Approximate values from a learned model for real and hypothetical materials (not first-principles results).

I41/amd Zr9S2(001) covered by P63mc cadmium bromide (0001) [4H polytype]; ML-r²SCAN+rVV10 (remark: this method failed a lab check); work of separation: 1.27 J m-2
Fm-3m CdF2(111) on R-3m La2GeH2(0001), fit 2; ML-r²SCAN+rVV10 (remark: this method failed a lab check); work of separation: 1.73 J m-2
Pbca zinc monoarsenide (001) covered by P63/mmc titanium monoselenide (10-10); ML-r²SCAN+rVV10 (remark: this method failed a lab check); work of separation: 0.84 J m-2
P-3m1 lanthanum oxysulfide (0001) covered by Fm-3m scandium monosulfide (100); ML-r²SCAN+rVV10 (remark: this method failed a lab check); work of separation: 0.92 J m-2
Pnma antimony selenide (100) covered by P-4m2 AlInP2(001) [zincblende (100)]; ML-r²SCAN+rVV10 (remark: this method failed a lab check); work of separation: 0.38 J m-2
Fm-3m cadmium oxide (100) covered by I4/mmm barium orthostannate (001); ML-r²SCAN+rVV10 (remark: this method failed a lab check); work of separation: 0.82 J m-2
Pca21 ZrO2(110) on I-42d MgGeAs2(110); ML-r²SCAN+rVV10 (remark: this method failed a lab check); work of separation: 1.31 J m-2
C2/c zirconium molybdate (001) covered by I41/amd yttrium disilicide (103); ML-r²SCAN+rVV10 (remark: this method failed a lab check); work of separation: 1.13 J m-2